Estimates, from a fitted model

Columns: ML-estimated fundamental gap [eV]; ML-estimated characteristic Debye temperature [K]; ML-estimated coefficient of thermal expansion [ppm/K]
La<sub>3</sub>As<sub>0.9</sub>Sb<sub>0.1</sub>S<sub>5</sub>Br<sub>2</sub> is 2.77, 235, 14.7
CoGa<sub>0.3</sub>Cr<sub>0.7</sub>O<sub>2</sub> is 2.23, 502, 9.4
Ba3Li6Se16Sn5 is 1.94, 199, 14.4
Rb3Ag9(AsS4)4 is 2.16, 188, 16.9
Ba<sub>0.2</sub>OZn<sub>0.8</sub> is 3.42, 374, 10.1
Rb0.1Cs1.9SnCl6 is 4.67, 130, 39.9
Nd<sub>2</sub>EuO<sub>4</sub> is 2.23, 350, 10.9
K<sub>2</sub>Li<sub>4</sub>HgSe<sub>4</sub> is 2.33, 223, 24.4
Na<sub>0.8</sub>Li<sub>1.2</sub>IrO<sub>3</sub> is 0.29, 384, 17.9
KSbTe<sub>2</sub> is 0.50, 163, 25.5
Sr2CdMoO6 is 2.71, 378, 10.6
Ga<sub>2</sub>Te<sub>1.94</sub>S<sub>0.06</sub>Se (No. 216) is 1.28, 209, 10.3
AgAl<sub>0.7</sub>Ga<sub>0.3</sub>Te<sub>2</sub> is 1.85, 184, 7.6
Ag2CdSiS4 (Pna21) is 2.75, 232, 6.5
CuB0.97As0.03S2 is 3.45, 478, 8.1
BaLaGe<sub>2</sub>Se<sub>6</sub> is 1.94, 201, 13.3
Mg<sub>3</sub>Sb<sub>1.59</sub>Bi<sub>0.41</sub> is 0.41, 214, 21.3
N<sub>4</sub>C<sub>3</sub>Cl<sub>6</sub> is 4.87, 182, 37.2
CsLuCdSe3 is 2.53, 158, 19.5
Lu<sub>0.99</sub>Ho<sub>0.01</sub>SbO<sub>4</sub> is 4.25, 410, 7.1
AlGaTe<sub>3</sub> (No. 9) is 1.38, 200, 11.0
Li2Hg3Te4 is 1.07, 143, 16.6
Ce<sub>4</sub>Ag<sub>4</sub>Ge<sub>3</sub>Te<sub>8</sub>O<sub>12</sub> is 1.50, 227, 12.4
Sr2Se1.23Te0.77 (Fm-3m) is 3.63, 237, 14.5